Crystal & Space group & Case & Functional & Remark & Result \\
\hline
CdCu$_2$GeO$_4$ & C2/c, #15 & (1 0 1) face & ML-r2SCAN meta-GGA & - & IP 4.94 eV \\
ScSb & P63mc & (11-20) surface, from the bulk band edges & ML-r2SCAN+rVV10 & - & IP 4.62 eV \\
Sb2Te3 & R-3m & interstitial H, in the growth that favours it most & ML-r2SCAN+rVV10 with HSE06 band edges & further charges may be stable & defect formation enthalpy with the Fermi energy at midgap 1.67 eV \\
Co$_2$SSn & Fm-3m, #225 & (1 1 0) face & ML-RPBE & - & DFT (RPBE) adsorption energy for O* 0.46 eV \\
PbS (100) with a Sb$_2$Se$_3$ (100) overlayer & - & - & ML-r2SCAN+rVV10 & this method failed a lab check & work of separation 0.30 J m-2 \\
crystalline Rh$_3$Ti/ZrO$_2$ gate stack, with 7 O/nm² at the interface & - & - & ML-r2SCAN meta-GGA & a learned potential made the glass; this method failed a lab check & metal gate effective work function 5.10 eV \\
amorphous Ti72La22Zr6 oxide & - & - & ML-r2SCAN+rVV10 & a learned potential made the glass & density (d) 4.69 g/cm³ \\
hexagonal PrO$_3$H$_3$ & - & - & ML-r2SCAN meta-GGA & - & bulk modulus 67 GPa \\
LaMg$_2$ (110) with a CaTi$_2$O$_4$ (001) overlayer & - & - & ML-r2SCAN+rVV10 & this method failed a lab check & work of separation 1.86 J m-2 \\
interface of YScO$_3$ with Pb$_{0.5}$Ba$_{0.5}$SnO$_3$, coherently strained to (001)-oriented SrTiO$_3$ & - & - & an ML model of a dielectric-dependent hybrid+SOC & this method failed a lab check & VBM of the first layer relative to the second layer -0.12 eV \\
Zn$_2$V$_2$O$_7$ (110) with a hexagonal NbN (10-10) overlayer & - & - & ML-r2SCAN+rVV10 & this method failed a lab check & work of separation 1.04 J m-2 \\
Ga$_2$Lu$_6$SrO$_{12}$ & P2$_1$/c, #14 & at 300 kelvin & ML-r2SCAN meta-GGA & - & isotopically pure lattice thermal conductivity 2.38 W/(m K) \\